ML-r²SCAN+rVV10 with HSE06 band edges gives Ag(111) [Fm3̄m]/GaSb(111)B [F4̄3m], fit 2 (remark: this method failed a lab check) an Ec − EF at the interface of 0.58 eV.

ML-r²SCAN+rVV10 with HSE06 band edges gives Ru₅Si₃(110) [Pbam]/AlP(110) [F4̄3m] (remark: this method failed a lab check) an Ec − EF at the interface of 0.73 eV.

ML-r²SCAN+rVV10 gives V₄Ag₂SrO₁₂ (space group P4/nbm) a static relative permittivity of 9.2.

ML-r²SCAN+rVV10 with HSE06 band edges predicts that Sb(0001)/monolayer Bi₂Se₃ (remark: this method failed a lab check) has an Ec − EF at the interface of -0.72 eV.

ML-DFT-r2SCAN gives La5Zr4In7Sn3N2 (space group P63/mmc) a G-modulus of 46.2 GPa.

ML-r²SCAN+rVV10 gives monolayer BiOI on Ti2CCl2 a work of separation without relaxation of 0.23 J/m2.

ML-DFT-r2SCAN gives BaSe (space group Fm-3m) an estimated band gap of 2.38 eV.

ML-r²SCAN with HSE06's shift gives amorphous Ti47Nb28Bi19Si6 oxide (remark: a learned potential made the glass; this method failed a lab check) an estimated Eg (Tauc) of 3.91 eV.